Estimates from a network trained on simulations for known or invented materials

Ca6Cu2Al in Immm, no. 71
functional: ML-r²SCAN
imaginary part of the dielectric constant at a wavelength of 633 nm: 10

Pd3Sn2Al3 in Immm, no. 71
functional: ML-r²SCAN
imaginary part of the dielectric constant at a wavelength of 633 nm: 20

Sr2Ti4InSb3 in P-4m2
functional: ML-r²SCAN
imaginary part of the dielectric constant at a wavelength of 633 nm: 14

Zn6Si2P in R3m, no. 160
functional: ML-r²SCAN
imaginary part of the dielectric constant at a wavelength of 633 nm: 20

LaThAs in I4/mmm, no. 139
functional: ML-r2SCAN+rVV10
imaginary part of the dielectric constant at a wavelength of 633 nm: 16

YSc2Zn3Ga6 in P4/mmm
functional: ML-r²SCAN
imaginary part of the dielectric constant at a wavelength of 633 nm: 37

V2In2Pd16Ru in Pmmm, no. 47
functional: ML-r²SCAN
imaginary part of the dielectric constant at a wavelength of 633 nm: 30

CrFe2 in Cmcm, no. 63
functional: ML-r²SCAN
imaginary part of the dielectric constant at a wavelength of 633 nm: 28

Pt3MnAl in Cmcm, no. 63
functional: ML-r²SCAN
imaginary part of the dielectric constant at a wavelength of 633 nm: 21

PtCuZn2 in I4/mmm
functional: ML-r²SCAN
imaginary part of the dielectric constant at a wavelength of 633 nm: 9

CaCoZn4 in Pmma
functional: ML-r²SCAN
imaginary part of the dielectric constant at a wavelength of 633 nm: 20

Zr6ZnBi in Pm-3, no. 200
functional: ML-r²SCAN
imaginary part of the dielectric constant at a wavelength of 633 nm: 22

Li3Rh3Pd2In2 in R-3m, no. 166
functional: ML-r²SCAN
imaginary part of the dielectric constant at a wavelength of 633 nm: 18

Ca3PdCu2 in Cmmm, no. 65
functional: ML-r²SCAN
imaginary part of the dielectric constant at a wavelength of 633 nm: 9

TmCd3Ni5Ir in C2/m, no. 12
functional: ML-r²SCAN
imaginary part of the dielectric constant at a wavelength of 633 nm: 20

Ac3FeGeTeS2 in C2/c, no. 15
functional: ML-r²SCAN
imaginary part of the dielectric constant at a wavelength of 633 nm: 6

LaPdAuSn2 in P21/m, no. 11
functional: ML-r²SCAN
imaginary part of the dielectric constant at a wavelength of 633 nm: 16

BaSrHoO4 in I4mm
functional: ML-r2SCAN+U
imaginary part of the dielectric constant at a wavelength of 633 nm: 1

Mg6Ta5Sn19 in C2/m, no. 12
functional: ML-r²SCAN
imaginary part of the dielectric constant at a wavelength of 633 nm: 29

Ba2RhGa7 in P-4m2, no. 115
functional: ML-r²SCAN
imaginary part of the dielectric constant at a wavelength of 633 nm: 24

LiCr2Te4 in Fd-3m
functional: ML-r2SCAN+rVV10
imaginary part of the dielectric constant at a wavelength of 633 nm: 6

BaSrGa2Ge2 in P4mm, no. 99
functional: ML-r²SCAN
imaginary part of the dielectric constant at a wavelength of 633 nm: 16

CaYNb10 in Pmmm, no. 47
functional: ML-r²SCAN
imaginary part of the dielectric constant at a wavelength of 633 nm: 23

Sm8AsP3Te4 in R-3m, no. 166
functional: ML-r2SCAN+rVV10
imaginary part of the dielectric constant at a wavelength of 633 nm: 4